crystal	symmetry	system	functional	remark	result
MgO	Fm-3m	Zn on Mg's site, in the growth that favours it most	ML-r2SCAN with HSE06 band edges	further charges may be stable	defect formation energy E^f for a mid-gap Fermi level 0.37 eV
Mg3Sb2	P-3m1	interstitial Mg, in the growth that favours it most	ML-r2SCAN+rVV10 with HSE06 band edges	further charges may be stable	defect formation energy E^f for a mid-gap Fermi level 0.67 eV
ordered Sc0.25Ga0.75N	No. 8	H(i) defect	an ML model of the study of a defect (r2SCAN, against HSE06's band edges)	further charges may be stable	ΔEf of the defect at midgap under optimal growth conditions for its formation 0.85 eV
CsCuHfTe3 (cesium copper hafnium telluride)	No. 11	V(Te) defect, at the allowed chemical potentials that minimize its formation energy	ML-r2SCAN with HSE06 band edges	further charges may be stable	defect formation energy E^f for a mid-gap Fermi level 2.06 eV
pyrochlore Ti2Tm2O7	-	Mg(Tm) defect, at the allowed chemical potentials that minimize its formation energy	ML-r2SCAN with HSE06 band edges	further charges may be stable	defect formation energy E^f for a mid-gap Fermi level 0.26 eV
K3DySi2O7	P63/mcm	interstitial H	an ML model of the study of a defect (r2SCAN, against HSE06's band edges, with one trapped carrier's self-interaction removed)	further charges may be stable	ΔEf of the defect at midgap under optimal growth conditions for its formation 1.25 eV
NiCN2	No. 194	Li(i) defect, at the allowed chemical potentials that minimize its formation energy	ML-r2SCAN with HSE06 band edges	further charges may be stable	defect formation energy E^f for a mid-gap Fermi level 1.43 eV
InGeTe3	No. 148	Al(Te) defect, at the allowed chemical potentials that minimize its formation energy	ML-r2SCAN+rVV10 with HSE06 band edges	further charges may be stable	defect formation energy E^f for a mid-gap Fermi level 2.28 eV
BaMg5As4 (barium magnesium arsenide)	No. 164	K(Ba) defect, at the allowed chemical potentials that minimize its formation energy	ML-r2SCAN with HSE06 band edges	further charges may be stable	defect formation energy E^f for a mid-gap Fermi level -0.31 eV
VO5As	No. 85	vanadium self-interstitial, at the allowed chemical potentials that minimize its formation energy	ML-r2SCAN+rVV10 with HSE06 band edges	further charges may be stable	defect formation energy E^f for a mid-gap Fermi level 1.04 eV
Pb3HfO8 (lead hafnium oxide)	No. 3	N(O) defect, at the allowed chemical potentials that minimize its formation energy	ML-r2SCAN+rVV10 with HSE06 band edges	further charges may be stable	defect formation energy E^f for a mid-gap Fermi level 4.28 eV
SrZn2O3 (strontium zinc oxide)	No. 71	Cl(O) defect, at the allowed chemical potentials that minimize its formation energy	ML-r2SCAN with HSE06 band edges	further charges may be stable	defect formation energy E^f for a mid-gap Fermi level 1.44 eV
CdS (cadmium sulfide)	No. 225	In(Cd) defect, at the allowed chemical potentials that minimize its formation energy	ML-r2SCAN with HSE06 band edges	further charges may be stable	defect formation energy E^f for a mid-gap Fermi level -0.71 eV
ordered ZnTe0.8S0.2	No. 44	O(S) defect, at the allowed chemical potentials that minimize its formation energy	ML-r2SCAN+rVV10 with HSE06 band edges	further charges may be stable	defect formation energy E^f for a mid-gap Fermi level 0.93 eV
Li4PbO4 (lithium lead oxide)	No. 2	V(O) defect, at the allowed chemical potentials that minimize its formation energy	ML-r2SCAN with HSE06 band edges	further charges may be stable	defect formation energy E^f for a mid-gap Fermi level 0.78 eV
Ba6HfNb4O18 (barium hafnium niobium oxide)	No. 166	Nb(Hf) defect, at the allowed chemical potentials that minimize its formation energy	ML-r2SCAN with HSE06 band edges	further charges may be stable	defect formation energy E^f for a mid-gap Fermi level -0.60 eV
SbAsS3	Pnma	interstitial H	an ML model of the study of a defect (r2SCAN+rVV10, against HSE06's band edges)	further charges may be stable	ΔEf of the defect at midgap under optimal growth conditions for its formation 0.79 eV
ZrO2	P21/m	Mo on Zr's site	an ML model of the study of a defect (r2SCAN, against HSE06's band edges, with one trapped carrier's self-interaction removed)	further charges may be stable	ΔEf of the defect at midgap under optimal growth conditions for its formation 0.60 eV
CdZn2BeTe4 (cadmium zinc beryllium telluride)	No. 82	Pd(i) defect	an ML model of the study of a defect (r2SCAN+rVV10, against HSE06's band edges)	further charges may be stable	ΔEf of the defect at midgap under optimal growth conditions for its formation 1.47 eV
In4CdAs4S	No. 160	H(i) defect, at the allowed chemical potentials that minimize its formation energy	ML-r2SCAN+rVV10 with HSE06 band edges	further charges may be stable	defect formation energy E^f for a mid-gap Fermi level 1.25 eV
ordered Sc0.5Al0.5N	No. 26	Fe(Sc) defect, at the allowed chemical potentials that minimize its formation energy	ML-r2SCAN with HSE06 band edges	further charges may be stable	defect formation energy E^f for a mid-gap Fermi level 0.47 eV
Mn2Si4O11	No. 2	Ru(Mn) defect	an ML model of the study of a defect (r2SCAN, against HSE06's band edges)	further charges may be stable	ΔEf of the defect at midgap under optimal growth conditions for its formation 1.36 eV
MgNi7O8	Cm	N on O's site, in the growth that favours it most	ML-r2SCAN with HSE06 band edges	further charges may be stable	defect formation energy E^f for a mid-gap Fermi level 1.75 eV
In2SnO4 (indium tin oxide)	No. 7	H(i) defect	an ML model of the study of a defect (r2SCAN, against HSE06's band edges, with one trapped carrier's self-interaction removed)	further charges may be stable	ΔEf of the defect at midgap under optimal growth conditions for its formation 0.63 eV